Rough figures, taken from calculations and perturbed at random

Calculations on the Si_Al-V_As pair in cubic AlAs with approximate HSE06 (remark: Si_Al–v_As can rearrange into a lower defect) yield a binding energy when E_F lies at the conduction band's bottom of 1.51 eV. With approximate HSE06, we obtain for a complex of substitutional Sn on the Zn sublattice and a V_O vacancy in wurtzite ZnO [P63mc] a E_B (neutral) of 0.81 eV. With approximate HSE06, we obtain for Hf on Si's site next to Zr on Si's site in low quartz (SiO2) a complex binding energy for total charge -1 of -0.05 eV. Calculations on Y on Hf's site next to Y on Hf's site in HfSiO4 [I41/amd] with approximate HSE06 yield a pair binding energy at total charge -2 of -0.44 eV. Calculations on Li on Mg's site next to Li on Mg's site in MgO [Fm-3m] with approximate HSE06 yield a fixed-charge binding energy for Li_Mg(0) + Li_Mg(0) → Li_Mg–Li_Mg(0) of 0.72 eV. With approximate HSE06, we obtain for a complex of a F interstitial and interstitial H in CaF2 [Fm-3m] a binding energy of the neutral pair of 5.76 eV. With approximate HSE06, we obtain for the nearest-neighbour configuration of a vacant As site and Mg on the Ga sublattice in zinc-blende GaAs (remark: v_As can rearrange into a lower defect) a neutral-state association energy of 2.28 eV. Calculations on Mg substituting for Si and O on the N sublattice on neighbouring sites in β-Si3N4 with approximate HSE06 yield a binding energy associated with Mg_Si(-1) + O_N(+1) → Mg_Si–O_N(0) of 2.28 eV. Calculations on Ge at a site normally held by Ga and the Zn_Ga substitutional defect on neighbouring sites in β-Ga2O3 with approximate HSE06 yield a complex binding energy, Ge_Ga(+1) + Zn_Ga(+1) → Ge_Ga–Zn_Ga(+2) of 0.02 eV. Calculations on substitutional Be on the B site and a vacant B site side by side in zinc-blende BN with approximate HSE06 (remark: Be_B–v_B can rearrange into a lower defect) yield a binding energy (positive if they attract) (Be_B(-1) + v_B(+1) → Be_B–v_B(0)) of 0.63 eV. Calculations on the F_O-Si_Ga pair in InGaZnO4 [P2/m] (an ordered alloy) with approximate HSE06 yield a E_B (neutral) of -0.36 eV. With approximate HSE06, we obtain for Y on Zr's site next to interstitial H in HfZrO4 [Pc] (an ordered alloy) a defect-pair binding energy for Y_Zr(-1) + H_i(-1) → Y_Zr–H_i(-2) of 0.81 eV. Calculations on one F atom in place of a host O atom and F occupying one O site side by side in m-ZrO2 with approximate HSE06 yield a binding energy (positive if they attract) (F_O(0) + F_O(+1) → F_O–F_O(+1)) of 0.35 eV. With approximate HSE06, we obtain for a complex of Al on the Y site and substitutional Si on the Y sublattice in bixbyite Y2O3 (remark: some electrons of Al_Y–Si_Y(-2) may be the host's own; some electrons of Si_Y(-2) may be the host's own) a pair binding energy for a Fermi level at the conduction band's bottom of 0.1 eV. Calculations on a single Sn atom replacing In directly beside F at an interstitial site in bixbyite In2O3 [Ia-3] with approximate HSE06 (remark: F_i can rearrange into a lower defect) yield a binding energy (positive if they attract) (between neutral defects) of 2.3 eV. With approximate HSE06, we obtain for the V_C defect with a single Cl atom replacing C as its nearest neighbour in 4H-SiC a binding energy of the pair in charge state +3 of 0.8 eV.